Estimates from a network trained on simulations for possibly hypothetical materials.

compound	symmetry	functional	predicted energy gap [eV]
tetragonal AlTi₃Mo₂N₃	No. 123	ML-r2SCAN	0.00
monoclinic GaTaO₄	No. 13	ML-r²SCANh	5.02
orthorhombic Ce₂₁XeI₇Br₅₁	No. 33	ML-r²SCAN+rVV10	0.19
hexagonal CsC₈	No. 191	ML-r²SCAN+rVV10	0.00